Compound, Method, Remark, Average coordination number
Al31P15Te54 glass (at.%), ML-r²SCAN+rVV10, a learned potential made the glass, 3.2
amorphous Ge31Te45S24, ML-r²SCAN+rVV10, a learned potential made the glass, 2.6